Surrogate-model predictions

hafnium oxide [Pca2_1], substitutional Mg on the Hf site next to substitutional Se on the O site | surrogate DFT-HSE06 | binding energy (positive if they attract) (Mg_Hf(-2) + Se_O(+2) → Mg_Hf–Se_O(0)): 1.89 eV
wurtzite ZnO [P63mc], Na on Zn's site next to interstitial N | ML-estimated DFT-HSE06 | binding energy (positive if they attract) (Fermi level at the conduction band's bottom): -0.34 eV
4H-silicon carbide [P6_3mc], substitutional Cl on the C site next to substitutional Sb on the C site | surrogate DFT-HSE06 | binding energy (positive if they attract) (Cl_C(-1) + Sb_C(+1) → Cl_C–Sb_C(0)): 0.4 eV
alpha-Al2O3 [R-3c], Be on Al's site next to Ti on Al's site | estimated DFT-HSE06 | binding energy (positive if they attract) (Be_Al(0) + Ti_Al(+1) → Be_Al–Ti_Al(+1)): 0.29 eV
wurtzite gallium nitride [P6_3mc], substitutional Hf on the Ga site next to substitutional Sc on the Ga site | ML-predicted DFT-HSE06 | binding energy (positive if they attract) (between neutral defects): 0.1 eV
zinc-blende gallium phosphide [F-43m], substitutional Se on the P site next to Na at an interstitial site | ML-predicted DFT-HSE06 | binding energy (positive if they attract) (Fermi level at the valence band's top): -0.42 eV
antiferrodistortive strontium titanate, substitutional Al on the Ti site next to substitutional N on the O site | ML-DFT-HSE06 | binding energy (positive if they attract) (Fermi level at mid-gap): 0.09 eV
α-quartz SiO2 [P3221], interstitial H next to interstitial K | ML-DFT-HSE06 | binding energy (positive if they attract) (H_i(-1) + K_i(-1) → H_i–K_i(-2)): -0.38 eV
alpha-calcium fluoride, substitutional Si on the Ca site next to substitutional Ta on the Ca site | ML-estimated DFT-HSE06 | binding energy (positive if they attract) (Si_Ca(0) + Ta_Ca(-1) → Si_Ca–Ta_Ca(-1)): 1.87 eV
monoclinic ZrO2 [P21/c], Mg on Zr's site next to Y on Zr's site | ML-predicted DFT-HSE06 | binding energy (positive if they attract) (Fermi level at the host's own trapped hole's level): 0.72 eV
wurtzite aluminum nitride [P6_3mc], substitutional O on the N site next to substitutional Zr on the Al site | surrogate DFT-HSE06 | binding energy (positive if they attract) (O_N(+1) + Zr_Al(+1) → O_N–Zr_Al(+2)): -0.6 eV
α-quartz germanium dioxide, substitutional Mg on the Ge site next to substitutional Na on the Ge site | surrogate DFT-HSE06 | binding energy (positive if they attract) (between neutral defects): 2.95 eV
ordered Hf0.5Zr0.5O2 [Pc], substitutional La on the Hf site next to substitutional Ta on the Zr site, an ordered alloy | ML-estimated DFT-HSE06 | binding energy (positive if they attract) (La_Hf(-1) + Ta_Zr(-3) → La_Hf–Ta_Zr(-4)): -0.06 eV
hexagonal lanthanum oxide, substitutional W on the La site next to substitutional Zr on the La site | surrogate DFT-HSE06 | binding energy (positive if they attract) (between neutral defects): 0.73 eV
IGZO [P2/m], substitutional Nb on the Zn site next to a missing Zn atom, an ordered alloy | estimated DFT-HSE06 | binding energy (positive if they attract) (Nb_Zn(+3) + v_Zn(0) → Nb_Zn–v_Zn(+3)): 0.75 eV
diamond-cubic Ge [Fd-3m], N on Ge's site next to W on Ge's site | surrogate DFT-HSE06 | binding energy (positive if they attract) (Fermi level at the conduction band's bottom): 1.49 eV